Calculated results with some random noise added

Crystal; Symmetry; System; Functional; Remark; Result
zinc-blende InP; -; 1NN complex of O substituting for P with substitutional Sn on the In site; approximate HSE06; -; binding energy (attraction positive) for O_P(+1) + Sn_In(+1) → O_P–Sn_In(+2) -0.79 eV
4H-SiC; P63mc; Ga on the Si site; approximate HSE06; -; ε(0/-1) − E_V 0.5 eV
monoclinic ZrO2; P21/c; C_O-Cl_O complex; approximate HSE06; a level of C_O–Cl_O may be missing; -1/-2 ionization level above the VBM 4.67 eV
diamond cubic Si; Fd-3m; Ge_Si substitutional defect paired with the N_Si substitutional defect at nearest-neighbour distance; approximate HSE06; -; transition level above valence band (0/-1) 0.5 eV
monoclinic HfO2; P21/c; V_Hf-Li_i complex; approximate HSE06; "the atom fills the vacancy; v_Hf(-4) may not be converged"; binding energy associated with v_Hf(-4) + Li_i(+1) → v_Hf–Li_i(-3) 3.91 eV
cubic GaP; -; N_P-Te_P complex; approximate HSE06; the host may rearrange around N_P–Te_P(-1); ε(+1/-1) above the valence band maximum 2.25 eV
wurtzite AlN; -; substitutional Li on the Al sublattice paired with a Li atom occupying an Al site; approximate HSE06; Li_Al–Li_Al can rearrange into a lower defect; binding energy (positive if they attract) (Li_Al(-1) + Li_Al(0) → Li_Al–Li_Al(-1)) -0.13 eV
beta-Si3N4; -; Ge-on-Si substitution with a single O interstitial as its nearest neighbour; approximate HSE06; -; binding energy in the neutral charge state 0.79 eV
h-BN; P63/mmc; nearest-neighbour pair of the O_N substitutional defect and the B-on-N substitution; approximate HSE06; -; transition level above valence band (+1/0) 2.45 eV
corundum Al2O3; R-3c; interstitial vanadium diffusion, doubly positive, unpaired electrons: 3; approximate r²SCAN; -; E_m along [0 0 1] 3.49 eV
wurtzite GaN; P63mc; Al-on-Ga substitution directly beside a single Ga vacancy; approximate HSE06; -; fixed-charge binding energy for Al_Ga(0) + v_Ga(-2) → Al_Ga–v_Ga(-2) 0.11 eV
diamond-cubic Ge; Fd-3m; nearest-neighbour pair of a single N atom replacing Ge and substitutional C on the Ge site; approximate HSE06; -; neutral complex dissociation energy 0.4 eV
cubic Y2O3; -; substitutional F on the O site as a nearest neighbour of Zr occupying one Y site; approximate HSE06; -; ε(+2/+1) − E_V 4.29 eV
zinc-blende BAs; -; Mg_B + V_B complex in the -4 charge state; approximate r2SCAN; "The guest and the vacancy have formal charges of one sign, so they may repel, and be kept together only by the definition; The r2SCAN search in 216 sites also met a path whose top is at only about 3.3 eV; The program warned of excitonic_instability at the lowest form or on the highest hop, so an electronic state may not be the lowest; At the highest saddle the closed shell isn't the lowest electronic state; In r2SCAN a state with 2 unpaired electrons is lower at the lowest form or the saddle, and no path was calculated in it"; migration barrier (in all three dimensions) 3.82 eV
α-quartz SiO2; -; substitutional Mg on the Si sublattice paired with a F_i interstitial; approximate HSE06; "Mg_Si–F_i(+2) can rearrange into a lower defect; the host may rearrange around Mg_Si–F_i(+2); Mg_Si–F_i(+1) can rearrange into a lower defect; the host may rearrange around Mg_Si–F_i(+1); Mg_Si–F_i can rearrange into a lower defect"; +2/+1 ionization level above the VBM 0.42 eV
TiO2; P42/mnm; mobile interstitial Ta in the +5 charge state, rutile; approximate r2SCAN; "r2SCAN's barrier changed by -0.34 eV from the smaller supercell to the larger, so it may not be converged in the cell's size; In r2SCAN another form that isn't compact lies up to 0.2 eV below the one that the barrier counts from"; rate-limiting migration barrier (within the (0 0 1) plane) 1.16 eV
crystalline InGaZnO4, with Ga and Zn ordered in rows; -; one Ga atom in place of a host Zn atom adjacent to a vacancy left by a missing Zn atom; approximate HSE06; -; Fermi-level-dependent binding energy at mid-gap 0.83 eV
bixbyite Sc2O3; -; Zr on the Sc sublattice next to the Zr_Sc substitutional defect; approximate HSE06; -; binding energy when E_F lies at the host's own trapped hole's level -0.01 eV
Hf0.5Zr0.5O2 in hafnia's polar orthorhombic form, with Hf and Zr in alternate (001) planes; -; substitutional Mg on the Hf site adjacent to one Ga atom in place of a host Hf atom; approximate HSE06; "the host may rearrange around Ga_Hf–Mg_Hf(+1); the host may rearrange around Mg_Hf(+1); a lower state of Mg_Hf(+1) may be missing"; pair binding energy at total charge +1 1.21 eV
β-Ga2O3; C2/m; substitutional Be on the Ga site immediately neighbouring Fe occupying one Ga site; approximate HSE06; -; -1/-2 level, VBM-referenced 4.01 eV
bixbyite In2O3; -; C substituting for O immediately neighbouring C occupying one O site; approximate HSE06; "C_O–C_O(+6) may not be converged; a level of C_O–C_O may be missing"; ε(+6/+4) referenced to the valence band edge 0.15 eV
zinc-blende GaAs; F-43m; As_Ga-As_Ga pair; approximate HSE06; -; E_C − ε(+3/+2) 0.99 eV
Al; Fm-3m; Mg_Al + V_Al complex, fcc; approximate r2SCAN; -; migration energy (in all three dimensions) 0.49 eV
ZnTe; F-43m; Ta atom at an interstitial site in the +2 charge state, zinc-blende, unpaired electrons: 3; approximate r2SCAN; "The search reached its limit of time before it had tried every likely hop, so a lower path is likelier than usual; If the spin changes on the way, to 1 unpaired electrons, the barrier in r2SCAN could be as low as 1.74 eV"; migration enthalpy (in all three dimensions) 2 eV
zinc-blende GaSb; -; complex of zinc substituting for gallium and a missing gallium atom; approximate HSE06; -; binding energy (positive if they attract) (Zn_Ga(-1) + v_Ga(-3) → Zn_Ga–v_Ga(-4)) -0.88 eV
cuprite Cu2O; -; Cl on O's site next to Cl on O's site; approximate HSE06; -; binding energy associated with Cl_O(+1) + Cl_O(+1) → Cl_O–Cl_O(+2) 0.16 eV
tetragonal SrTiO3; I4/mcm; Al on Ti's site next to Mg on Ti's site; approximate HSE06; "sensitive to the host's soft mode; the perfect host can distort, which the reference lacks; the host may rearrange around Mg_Ti(0)"; energy lowering upon pairing, Al_Ti(-1) + Mg_Ti(0) → Al_Ti–Mg_Ti(-1) 0.17 eV